Predictions of a model fitted to DFT for known or invented materials (not simulated directly):

Crystal & Space group & Functional & Conduction-band effective mass [mₑ] \\
\hline
OsPaRb2O6 & Pmc21 & ML-r2SCAN & 2.13 \\